Rough figures, taken from calculations and perturbed at random

Task: estimate the approximate HSE06 result for S_O bound to a nearest-neighbour O vacancy with charge 0 in HfO2 (P21/c) (monoclinic).
Answer: migration barrier (within the (1 0 0) plane) 2.87 eV

Task: estimate the approximate HSE06 result for the N_O substitutional defect and a single F interstitial on neighbouring sites in m-ZrO2 (remark: N_O–F_i(0) can rearrange into a lower defect; N_O–F_i can rearrange into a lower defect; the host may rearrange around F_i(0); F_i can rearrange into a lower defect).
Answer: binding energy (positive if they attract) (between neutral defects) 2.17 eV